Properties predicted by machine learning for known or invented materials (not first-principles results):

compound, symmetry, system, method, remark, result
Sr3Sc2O6, No. 139, -, ML-DD-r2SCANH with spin-orbit coupling, -, predicted electronic band gap 5.04 eV
CdGeP2, No. 122, "phosphorus vacancy, growth conditions giving the lowest defect formation energy", ML-r2SCAN with HSE06 band edges, further charges may be stable, defect formation energy at mid-gap 1.61 eV
BaPt5Sn2, No. 71, (100)-oriented surface, ML-DFT-r2SCAN, -, work function φ 4.00 eV
amorphous Zr86Co14 oxide, -, -, ML-r2SCAN+rVV10, a learned potential made the glass, E 136 GPa
Lu4GeSe2, No. 63, (001)-oriented surface, ML-DFT-r2SCAN, -, work function φ 3.21 eV
amorphous Al50Si30Ba20 oxide, -, -, ML-r2SCAN with HSE06's shift, a learned potential made the glass; this method failed a lab check, predicted Eg (Tauc) 6.05 eV
C2H7NO2S, No. 14, -, ML-r2SCAN+rVV10, -, predicted electronic band gap 6.18 eV
FeZn3Ge, No. 63, -, ML-DFT-r2SCAN, -, ΔHf 0.06 eV atom⁻¹
Co2MnSi (110)/thallium fluoride (100) contact, -, -, ML-r2SCAN+rVV10 with HSE06 band edges, this method failed a lab check, Schottky barrier Φn 1.07 eV
"non-crystalline Ge–Se–S (17 at.% Ge, 58 at.% Se and 25 at.% S)", -, -, ML-DFT-HSE06, a learned potential made the glass, predicted Eg (without band tails) 2.57 eV
germanium–a-Ge0.6Ba0.4O1.6 interface, -, -, ML-r2SCAN with hybrid band edges, a learned potential made the glass; this method failed a lab check, "conduction band offset (CBO, Ge0.6Ba0.4O1.6 relative to Ge) 1.80 eV"
P63/mmc Ti3Al(10-10) on P3121 GaPO4(10-12), -, -, ML-r2SCAN+rVV10 with HSE06 band edges, this method failed a lab check, Schottky barrier Φn 1.48 eV